Machine-learning estimates for possibly hypothetical materials

We ran ML-r²SCAN+rVV10 with HSE06 band edges on SrMg<sub>2</sub>Sb<sub>2</sub>(0001) deposited on InAs(111)A and found that its valence band offset ΔE<sub>v</sub> (positive if lower in InAs) is 0.00 eV.

When SrGeO<sub>3</sub>(11-1) deposited on SrTiN<sub>2</sub>(001) is calculated with ML-r²SCAN+rVV10 with HSE06 band edges, the valence band offset ΔE<sub>v</sub> (positive if lower in SrTiN<sub>2</sub>) is -4.05 eV.

When I4mm BaSrTi2O6(100) [perovskite (110)] on I4/mmm Ba2ZrO4(001), fit 2 is calculated with ML-r²SCAN+rVV10 with HSE06 band edges, the valence band offset ΔE<sub>v</sub> (positive if lower in Ba<sub>2</sub>ZrO<sub>4</sub>) is -0.87 eV.

We ran ML-r²SCAN+rVV10 with HSE06 band edges on CaO(100) deposited on BaCO<sub>3</sub>(100) and found that its valence band offset ΔE<sub>v</sub> (positive if lower in BaCO<sub>3</sub>) is 1.44 eV.

When RbDyO<sub>2</sub>(0001) deposited on Cu<sub>3</sub>NbS<sub>4</sub>(110) is calculated with ML-r²SCAN+rVV10 with HSE06 band edges (remark: 4f levels left out), the valence band offset ΔE<sub>v</sub> (positive if lower in Cu<sub>3</sub>NbS<sub>4</sub>) is 0.85 eV.

When Fm-3m NaF(100) on P-3m1 BaMg2Bi2(0001), fit 2 is calculated with ML-r²SCAN+rVV10 with HSE06 band edges, the valence band offset ΔE<sub>v</sub> (positive if lower in BaMg<sub>2</sub>Bi<sub>2</sub>) is -6.71 eV.

When LiBr(110) deposited on LaVO<sub>4</sub>(010), coincidence cell 2 is calculated with ML-r²SCAN+rVV10 with HSE06 band edges, the valence band offset ΔE<sub>v</sub> (positive if lower in LaVO<sub>4</sub>) is 1.50 eV.

We ran ML-r²SCAN+rVV10 with HSE06 band edges on ZrSe<sub>2</sub>(0001) deposited on BP(110) and found that its valence band offset ΔE<sub>v</sub> (positive if lower in BP) is 0.20 eV.